Throughout this document, values are a machine-learned model's estimates of what the named functional would produce, not calculations or measurements. Some random noise has been added.

We report the ML-r2SCAN+rVV10 film-substrate work of separation (including relaxation, with the impurity remaining on the surface where it is more stable) for BiOCl (001) covered first with 6.6 atoms of F per square nanometre and then with Pt (001) (remark: this method failed a lab check: a work of adhesion's change between two substrates) as about 0.8 J m⁻².
For VGe$_{2}$ on SiGe (110) with the Fe_i defect at the interface (remark: an idealized interface), ML-r2SCAN meta-GGA gives the segregation energy as about -2.7 eV.
For a vacancy on the oxygen sublattice neighboring nickel at an interstitial site in ceria (CeO2), the binding energy of the complex for neutral pair from neutral constituents (positive means attraction) at the ML-HSE06 hybrid DFT level of theory is about 1.4 eV.
ML-r2SCAN meta-GGA segregation energy (dopant energy at the best interface site minus that inside the semiconductor) for one C atom in place of a host Ge atom at the junction of NiAs and Ge (100) (remark: an idealized interface): -0.7 eV.
Next is one Pd atom in an interstitial position attached to the vacancy-centred S4V cluster in Si (elemental silicon) (remark: all defects neutral), where ML-HSE06 hybrid DFT puts the binding energy of the added interstitial at 0.9 eV.
